Q: What does ML-r2SCAN+rVV10 with HSE06 band edges give for F-43m ZnTe(110) on P3121 GaPO4(0001)?
A: The valence offset (film less substrate) is 3.3 eV.

Task: estimate the ML-DFT (r2SCAN) result for BiGaHfO5 in C2/c.
Answer: mean electron effective mass 0.9 m_e

Q: What does ML-r2SCAN+rVV10 give for NbRb2GeO6 in R3m, No. 160?
A: The bulk modulus is 106 GPa.

Task: estimate the ML-r2SCAN+rVV10 result for amorphous La58Al29Zr13 oxynitride with 16% N (remark: a learned potential made the glass).
Answer: density 5.5 g/cm³

Q: What does ML-r2SCAN with HSE06 band edges give for the H interstitial (H_i) in GaMg2CuS4 in I-42m, No. 121 (in the growth that favours it most) (remark: further charges may be stable)?
A: The formation energy with Fermi level in mid gap is 1.8 eV.

Task: estimate the ML-DFT (r2SCAN) result for molybdenum monoboride on aluminum antimonide (001).
Answer: interface energy 1.6 J/m²

Q: What does ML-DFT (r2SCAN) give for amorphous Si78Al22 oxynitride with 38% N (remark: a learned potential made the glass)?
A: The static dielectric constant is 6.5.

Task: estimate the ML model of the study of a defect (r2SCAN+rVV10, against HSE06's band edges) result for the H interstitial (H_i) in TiK2Te2Se in P-1, No. 2 (remark: further charges may be stable).
Answer: defect's formation energy in mid-gap, under the growth that favours it 1.4 eV

Task: estimate the ML-r2SCAN+rVV10 with HSE06 band edges result for Bi(0001) on MgO(110) (rock salt structure).
Answer: electron barrier 3.7 eV

Q: What does ML-r2SCAN with HSE06 band edges give for Br on O's site in AlMgSe2O7 in Ama2 (in the growth that favours it most) (remark: further charges may be stable)?
A: The formation energy with Fermi level in mid gap is 2.5 eV.

Q: What does ML-DFT (r2SCAN) give for MoCrInC in Amm2?
A: The bulk modulus is 143 GPa.

Q: What does ML-DFT (r2SCAN) give for a (10-110) slab of Ti3Zn2O8 in R-3m, No. 166?
A: The surface energy is 0.9 J/m2.

Task: estimate the ML-r2SCAN with HSE06 band edges result for O incorporated on the As sublattice (OAs) in BAs in F-43m, No. 216 (in the growth that favours it most) (remark: further charges may be stable).
Answer: formation energy with Fermi level in mid gap 4.9 eV

Task: estimate the ML-DFT-PBEsol result for Sn2HgCu2O4 in P2_1/c, No. 14.
Answer: bulk modulus 44 GPa

Q: What does ML-r2SCAN+rVV10 give for cubic scandium oxide (100)/tantalum nitride (10-11) (P-62m) (remark: this method failed a lab check)?
A: The work of separation is 1.9 J/m².

Task: estimate the ML-r2SCAN+rVV10 result for Ni2TlS3 in P-3m1, No. 164.
Answer: shear modulus 23 GPa

Task: estimate the ML-r2SCAN with HSE06 band edges result for Cl incorporated on the S sublattice (ClS) in BeS in F-43m, No. 216 (remark: further charges may be stable).
Answer: transition level above valence band (+1/0) 4.0 eV

Task: estimate the ML-r2SCAN+rVV10 result for a (102) slab of AlLiS2 in I-42d, No. 122.
Answer: surface energy 0.8 J/m2

Task: estimate the ML-DFT (r2SCAN) result for ThBa2Li2S5 in C2/m, No. 12.
Answer: static dielectric constant 14

Q: What does ML-r2SCAN+rVV10 give for silicon boron aluminum magnesium oxynitride glass (Si0.58B0.16Al0.14Mg0.12O0.517N0.809) (remark: a learned potential made the glass)?
A: The formation energy is -1.8 eV/atom.

Q: What does ML-r2SCAN+U give for MoNi3O6 in R3, No. 146?
A: The predicted band gap is 1.9 eV.

Task: estimate the ML-DFT (r2SCAN) result for cobalt containing dissolved silicon at 600 kelvin.
Answer: free energy of segregation to grain boundaries -0.3 eV

Q: What does ML-DFT (r2SCAN) give for LaGa2Ag in P4/mmm?
A: The plasma frequency is 5.3 eV.

Q: What does ML-DFT (r2SCAN) give for the (10-11) surface of AgHgRhF6 in P-31c (from the bulk band edges)?
A: The ionization energy is 6.6 eV.

Task: estimate the ML-DFT (r2SCAN) result for amorphous Ti34Hf31Zr22Ba13 oxide (remark: a learned potential made the glass).
Answer: static dielectric constant 21

Task: estimate the ML-DFT (r2SCAN) result for a (10-1) slab of ZnNiY2 in P2_1/m, No. 11.
Answer: adsorption energy of CH3 by r2SCAN -0.1 eV

Q: What does ML-RPBE give for the (10-10) surface of Sr3Pt in P6322?
A: The adsorption energy of S by RPBE is -2.7 eV.

Q: What does ML-hybrid DFT (HSE06) give for CaP2S6 in C2/c, No. 15?
A: The electronic permittivity is 4.7.

Task: estimate the ML-DFT (r2SCAN) result for ScNi2Ge2 in I4/mmm.
Answer: predicted band gap 0.0 eV

Task: estimate the ML-DFT (r2SCAN) result for BaGe2Cu in R3m, No. 160.
Answer: plasma frequency 4.1 eV

Task: estimate the ML-r2SCAN+rVV10 with HSE06 band edges result for Fm-3m PbSe(100) on Fd-3m Ge(111).
Answer: valence offset (film less substrate) -0.4 eV

Q: What does ML-r2SCAN+rVV10 give for the zirconia (110) (polar orthorhombic hafnia structure)–sodium (110) interface (remark: this method failed a lab check)?
A: The work of separation is 1.0 J/m².